Hg1 Sc2 Te6 Zr1 (space group P-31m) | ML-r2SCANh | predicted least direct gap 1.15 eV
Br5 Cl1 Fr2 U1 (space group I4mm) | ML-r2SCAN+U | predicted least direct gap 1.87 eV
Al2 O13 Si2 Ti2 Zr1 (space group P312) | ML-r2SCAN | predicted least direct gap 3.27 eV
Ge1 Mn2 Se4 (space group Fd-3m) | ML-r2SCANh | predicted least direct gap 0.57 eV
B1 Ca1 O5 W1 (space group C2/c) | ML-r2SCAN+U | predicted least direct gap 1.53 eV
K1 Lu1 O2 (space group R-3m) | ML-r2SCAN | predicted least direct gap 4.58 eV
Ag1 In5 S8 (space group C2) | ML-HSE06 | predicted least direct gap 1.52 eV
Cs4 Cu1 O6 Ru1 (space group Amm2) | ML-r2SCAN+U | predicted least direct gap 0.80 eV